Bi (R-3m, rhombohedral), dilute Ge solute; ML-r2SCAN+rVV10; heat of solution from its element: 0.67 eV
amorphous Si25.2Mg16.8O39.4N18.6; ML-DFT-r2SCAN (remark: a learned potential made the glass); formation energy: -2.28 eV/atom
AcPtTa (P-62m, hexagonal), (11-21) surface plane; ML-RPBE; adsorption energy of CH3 by RPBE: 0.20 eV
amorphous Ga49Ge8Te43; ML-r2SCAN+D3 (remark: a learned potential made the glass); predicted gap without tail states: 1.40 eV
Bi2O (P-3m1, trigonal); ML-r2SCAN+rVV10; bulk modulus: 47.8 GPa
a-HfO2–NiMn interface; ML-DFT-r2SCAN (remark: a learned potential made the glass); unrelaxed work of separation: 2.01 J/m²
V2Ga5 contact to H-terminated diamond(111); ML-r2SCAN with HSE06 band edges (remark: this method failed a lab check); electron barrier: 4.82 eV
F2Ga (P-1, triclinic), (010) surface plane, from the bulk band edges; ML-DFT-HSE06; ionization energy: 7.12 eV
monolayer antimonene on Td-WTe2; ML-r2SCAN+rVV10; unrelaxed work of separation: 0.23 J/m²
Ag3Bi2Pa2S17V3 (P-1, triclinic); ML-DFT-r2SCAN; electronic permittivity by r2SCAN: 8.7
InLaSr2Te4 (P21212, orthorhombic); ML-r2SCAN+rVV10; hole mass: 0.47 m_e
B5Co2ErNi (I4/mmm, tetragonal); ML-DFT-r2SCAN; shear modulus: 155 GPa
CsTiO2 (I-42d); ML-DFT-HSE06; electronic permittivity: 4.04
Ba3HgO4 (Pmn21, orthorhombic), (010) surface plane; ML-DFT-r2SCAN; surface energy: 0.42 J/m2
CaP3 (C2/m, monoclinic); ML-DFT-r2SCAN; mean lattice thermal conductivity with one isotope of each element at 300 K by the Boltzmann equation in r2SCAN: 3.6 W/(m K)
amorphous Si75P20Ge5 oxide; ML-r2SCAN with HSE06's shift (remark: a learned potential made the glass; this method failed a lab check); predicted Tauc gap: 6.66 eV
ErP2Rh3 (Imma, orthorhombic), (121) surface plane; ML-DFT-r2SCAN; work function: 4.42 eV
As2Be2Ra (I4/mmm, tetragonal); ML-r2SCAN+rVV10 (remark: without LO-TO splitting); highest zone-center phonon frequency: 502 cm-1
CrNb14Pt (Cmmm, orthorhombic); ML-DFT-r2SCAN; predicted band gap: 0.00 eV
C5H7N3OS (P-1), (111) surface, from the bulk band edges; ML-DFT-r2SCAN; ionization energy: 5.84 eV
Zr(0001) on top of LaAlO3(10−14) (rhombohedral perovskite structure); ML-r2SCAN+rVV10 (remark: this method failed a lab check); work of separation: 2.13 J/m²
GaScTi2Y (Imm2, orthorhombic); ML-DFT-r2SCAN; plasma frequency: 2.09 eV
BrLaSe (P4/nmm, tetragonal); ML-DFT-HSE06; formation energy: -2.31 eV/atom
ScZrPdCu (F-43m), (110) surface; ML-DFT-r2SCAN; surface energy: 1.49 J/m2